Learned estimates of DFT results for real and hypothetical materials (not calculations):

According to ML-r²SCAN, Ca12Hf2ZrCuIr2 (space group C2/m) has a volume dependence of the magnetic moment, ∂ln m/∂ln V of 0.69. According to ML-r²SCAN, Ni12TeS2F30 (space group R3m) has a volume dependence of the magnetic moment, ∂ln m/∂ln V of 0.05.